Formula & Space group & System & Functional & Remark & Result \\
\hline
In0.3125Ga0.6875P/Ge on Si0.1875Ge0.8125(001) & - & - & ML-HSE06 + SOC & this method failed a lab check & VBO (In$_{0.3125}$Ga$_{0.6875}$P − Ge) -1.0 eV \\
chromium(110)–nickel disilicide (111) (fluorite type) interface & - & - & ML-r2SCAN+rVV10 & this method failed a lab check & interface separation energy 3.5 J m⁻² \\
interface of In$_x$Al$_{1-x}$As (x = 0.6875) with germanium, (001) orientation, at the in-plane lattice constant of InP & - & - & ML-HSE06 + SOC & this method failed a lab check & VBO (In$_{0.6875}$Al$_{0.3125}$As − Ge) -0.7 eV \\
L12 Co$_3$V & - & Co$_{i}$ diffusion, path: the easiest & ML-r2SCAN on a learned potential's paths & - & migration barrier 0.5 eV \\
KAl2GeAs & P21/c & - & ML-HSE06 hybrid DFT & - & estimated band-gap energy 0.9 eV \\
HgZn$_2$SiSe$_3$S & Cm & Zn vacancy (V$_{Zn}$), in the growth that favours it most & ML-r2SCAN with HSE06 band edges & further charges may be stable & midgap formation energy 0.8 eV \\
YBiO3 & P63/mmc & - & ML-r2SCAN, quasi-harmonic to first order & - & r2SCAN-calculated average linear thermal expansivity at T = 300 K 6 ppm/°C \\
Ni5Cr(PO4)6 & R3 & - & ML-r2SCAN+U & - & average electron effective mass 9 m_0 \\
a-Se-S-Si (34 at.% S and 13 at.% Si, balance Se) & - & - & ML-r2SCAN+rVV10 & a learned potential made the glass & mass density 3.1 g cm⁻³ \\
interface of In$_{0.25}$Al$_{0.1875}$Ga$_{0.5625}$As with In$_{0.875}$Al$_{0.0625}$Ga$_{0.0625}$P, (001) orientation, at the in-plane lattice constant of GaAs & - & - & ML-HSE06 + SOC & this method failed a lab check & CBO (In$_{0.875}$Al$_{0.0625}$Ga$_{0.0625}$P − In$_{0.25}$Al$_{0.1875}$Ga$_{0.5625}$As) 0.0 eV \\
PtCo$_2$Ti$_3$ & P4/mmm & - & ML-r2SCAN meta-GGA & - & electron-phonon resistivity at 300 K 38 μΩ·cm \\
interface of Al$_{0.9375}$Ga$_{0.0625}$As$_{0.625}$Sb$_{0.375}$ with GaAs$_{1-x}$Sb$_x$ (x = 0.9375), (001) orientation, at the in-plane lattice constant of GaSb & - & - & ML-HSE06 + SOC & this method failed a lab check & VBO (Al$_{0.9375}$Ga$_{0.0625}$As$_{0.625}$Sb$_{0.375}$ − GaAs$_{0.0625}$Sb$_{0.9375}$) -0.6 eV \\